Estimates for ideal, clean interfaces

| Compound | Theory | Remark | Ideal work of separation (W_sep) [J/m2] |
|---|---|---|---|
| Rb2Se(110) (Fm-3m)/LiO(0001) (P63/mmc) interface | ML-r2SCAN+rVV10 | - | 0.97 |
| HfB2(0001) (P6/mmm)/CoSi(111) (P213) interface | ML-r2SCAN+rVV10 | - | 5.45 |
| HoMg(100) (Pm-3m)/KMgF3(110) (Pm-3m) interface | ML-r2SCAN+rVV10 | this method failed a lab check: work of separation | 0.99 |
| Fd-3m NdMg2(100) on I-42d CdSiAs2(101) | ML-r2SCAN+rVV10 | this method failed a lab check: work of separation | 1.8 |
| TiSi2(001) (Cmcm)/Ag2BaS2(10-11) (P-3m1) interface | ML-r2SCAN+rVV10 | this method failed a lab check: work of separation | 0.97 |
| Pm-3m FeCo(110) on Fd-3m NdPt2(111) | ML-r2SCAN+rVV10 | - | 3.54 |
| Pt(111) (Fm-3m)/Lu(10-11) (P63/mmc) interface | ML-r2SCAN+rVV10 | - | 5.62 |
| IrGe4(10-11) (P3121)/BaS(100) (Fm-3m) interface | ML-r2SCAN+rVV10 | this method failed a lab check: work of separation | 0.72 |